Machine-learning estimates, not calculations

Calculations on Cu migration by the vacancy mechanism in SiC (F-43m) (3C, on Si's site, paired with a vacancy of Si, charge -1) with ML-predicted r²SCAN yield a migration barrier of 4.55 eV.
Calculations on a F–S defect pair (F_i–S_As) in gallium arsenide with ML-predicted HSE yield a binding energy (positive if they attract) (between neutral defects) of 1.79 eV.
With ML-estimated HSE, we obtain for a Zn–Y defect pair (Zn_In–Y_In) in indium phosphide a binding energy (positive if they attract) (Fermi level at the valence band's top) of 0.02 eV.
Calculations on an O–In defect pair (O_i–In_Hf) in monoclinic hafnium oxide (P21/c) with surrogate HSE yield a binding energy (positive if they attract) (In_Hf(-1) + O_i(0) → In_Hf–O_i(-1)) of 0.18 eV.
With ML-estimated HSE, we obtain for an In–Ge defect pair (In_Zr–Ge_Zr) in m-zirconia a binding energy (positive if they attract) (Ge_Zr(0) + In_Zr(0) → Ge_Zr–In_Zr(0)) of 0.47 eV.
With ML-r²SCAN, we obtain for Al_i diffusion in cuprite cuprous oxide (charge state +1) a migration barrier of 0.8 eV.
With ML-predicted HSE, we obtain for a vanadium interstitial paired with W substituting for Ti in anatase (titanium dioxide) (remark: shallow levels aren't counted) a transition level above valence band (+1/0) of 3.52 eV.
With ML-predicted HSE, we obtain for a vanadium interstitial paired with an O self-interstitial in alpha-quartz silica (remark: shallow levels aren't counted) a transition level below conduction band (+1/0) of 3.79 eV.
Calculations on a Sn–Lu defect pair (Sn_Zn–Lu_Zn) in zinc-blende ZnS with estimated HSE (remark: shallow levels aren't counted) yield a transition level above valence band (+1/-1) of 2.96 eV.
With surrogate HSE, we obtain for a Cu–Au defect pair (Cu_i–Au_Si) in silicon a binding energy (positive if they attract) (Au_Si(0) + Cu_i(+1) → Au_Si–Cu_i(+1)) of 0.5 eV.
Calculations on a Sb–In defect pair (Sb_Sn–In_Sn) in alpha-tin monoxide (P4/nmm) with ML-predicted HSE yield a binding energy (positive if they attract) (between neutral defects) of 0.85 eV.
Calculations on a Ca–Al defect pair (Ca_Zn–Al_In) in IGZO (P2/m) (an ordered alloy) with ML-HSE yield a binding energy (positive if they attract) (Al_In(0) + Ca_Zn(0) → Al_In–Ca_Zn(0)) of 0.13 eV.
Calculations on a Fe–Ca defect pair (Fe_i–Ca_Zr) in HZO (Pc) (an ordered alloy) with ML-predicted HSE (remark: shallow levels aren't counted) yield a transition level above valence band (+2/+1) of 1.21 eV.
Calculations on Na on Zn's site next to Na on Zn's site in wurtzite ZnO (P63mc) with ML-predicted HSE (remark: shallow levels aren't counted) yield a transition level below conduction band (-1/-2) of 2.04 eV.
With surrogate HSE, we obtain for a vacancy–B defect pair (V_Al–B_Al) in alpha-alumina (R-3c) a binding energy (positive if they attract) (B_Al(0) + v_Al(-2) → B_Al–v_Al(-2)) of 0.95 eV.
With surrogate HSE, we obtain for a Cr–Be defect pair (Cr_i–Be_Ga) in monoclinic gallium oxide a binding energy (positive if they attract) (Be_Ga(-1) + Cr_i(+1) → Be_Ga–Cr_i(0)) of 1 eV.